Predictions of a model fitted to DFT for known or invented materials:

Calculations on N at the Se position in orthorhombic Cd1 Mg2 S2 Se1 (space group Cmc2₁) with an ML model of the study of a defect (r²SCAN+rVV10, against HSE06's band edges) (remark: further charges may be stable) yield a defect formation energy E_f (EF at midgap, most favorable chemical potentials) of 2.47 eV.
Calculations on orthorhombic B1 Cl1 O4 Sn2 (space group Ama2) with ML-r²SCAN+rVV10 yield a bulk modulus of 53 GPa.
With ML-r²SCAN+rVV10, we obtain for hexagonal Pd₂Si(101̄0) on top of monoclinic ZrO₂(111̄) (remark: this method failed a lab check) an ideal work of separation of 1.31 J m-2.
Calculations on a (311̄) slab of monoclinic C2 La2 Sb1 (space group C2/c) with ML-DFT-r2SCAN yield a surface energy γ of 0.61 J m-2.
Calculations on a neutral Au monovacancy in tetragonal Au2 Te4 W1 (space group P4̄2c) (Au-rich) with ML-r²SCAN+rVV10 yield a formation enthalpy of 0.75 eV.
Calculations on tetragonal C₂H₂CdO₄ (space group P4₃2₁2) with ML-r²SCAN+rVV10 (remark: without LO-TO splitting) yield a highest optical phonon frequency at Γ of 3070 cm^-1.
With ML-DFT-r2SCAN, we obtain for Mg4Ti4ZnCu (space group I4/mmm) a bulk modulus of 71 GPa.
Calculations on the O_Pt + Pt_O antisite pair in cubic O1 Pt3 Sc4 (space group Pm3̄m) (charge: 0) with ML-DFT-r2SCAN yield a total energy change on exchanging the positions of two nearby atoms of 2.28 eV.
With ML-DFT-r2SCAN, we obtain for amorphous Ge–As–Se (14 at.% Ge, 20 at.% As and 66 at.% Se) (remark: a learned potential made the glass) a zero-frequency dielectric constant of 9.0.
Calculations on triclinic Al1 Cr2 Fe1 O6 (space group P1̄) with ML-DFT-HSE06 yield a clamped-ion dielectric permittivity ε(∞) of 4.62.
Calculations on Sr migration by the vacancy mechanism in Sr4(CN2)N2 (space group Pnma) (charge: 3, path: the easiest) with ML-HSE06 on a learned potential's paths yield a migration energy ΔEm of 0.86 eV.
Calculations on As at the Te position in hexagonal magnesium telluride (space group P6₃/mmc) with an ML model of the study of a defect (r²SCAN+rVV10, against HSE06's band edges, with one trapped carrier's self-interaction removed) (remark: further charges may be stable) yield a defect formation energy E_f (EF at midgap, most favorable chemical potentials) of 0.59 eV.
Calculations on rhombohedral Ag1 Al2 Li2 (space group R3̄m) with ML-DFT-r2SCAN yield an enthalpy of formation of -0.21 eV atom⁻¹.
With an ML model of a learned potential, we obtain for amorphous Ge–Si–Sb–Te (23 at.% Ge, 9 at.% Si, 26 at.% Sb and 42 at.% Te) a mass per unit volume of 5.36 g/cm^3.
With ML-DFT-HSE06, we obtain for triclinic Al14 O24 Se1 (space group P1) a predicted band-gap energy of 4.47 eV.
With ML-DFT-r2SCAN, we obtain for Ta2AlC on InAs(110) an interfacial energy of 0.62 J m-2.
With ML-r²SCAN+rVV10, we obtain for amorphous Nb36B33Zr31 oxide (remark: a learned potential made the glass) a Young's modulus of 81 GPa.
With ML-HSE06 on a learned potential's paths, we obtain for Ga diffusion via vacancies in tetragonal ordered GaSb₀.₅As₀.₅ (space group P4̄m2) (ion charge: 3, path: the easiest) a migration energy ΔEm of 1.51 eV.
With ML-DFT-r2SCAN, we obtain for tetragonal C2 Ca2 Mo1 N8 Sc2 (space group P4̄2m) (at 300 K) a lattice thermal conductivity κl in the absence of isotopic disorder of 3.08 W m⁻¹ K⁻¹.
With ML-r²SCAN with HSE06 band edges, we obtain for N at the O position in trigonal K1 O12 Pb2 Ta3 (space group P3̄m1) (in the growth that favours it most) (remark: further charges may be stable) a formation energy with the Fermi level at midgap of 4.32 eV.
With ML-DFT-r2SCAN, we obtain for an amorphous SiO₂/HfO₂ gate stack with 75% Sn–25% Rb oxide dipole layer (remark: a learned potential made the glass; this method failed a lab check; the HfO2 is largely crystalline) a ΔVth of -0.588 V.
Calculations on triclinic Nb8 O7 S21 Sr8 (space group P1̄) with ML-DFT-r2SCAN (remark: without LO-TO splitting) yield a highest optical phonon frequency at Γ of 851 cm^-1.
With ML-r²SCAN+rVV10 with HSE06 band edges, we obtain for a cubic LuIr₂(100) contact to tetragonal CoF₂(110) (remark: this method failed a lab check) a Schottky barrier Φn of 2.37 eV.
Calculations on a (101) slab of tetragonal Ag1 In1 Sr2 Te4 (space group I4̄2m) with ML-r²SCAN+rVV10 yield a surface energy γ of 0.48 J m-2.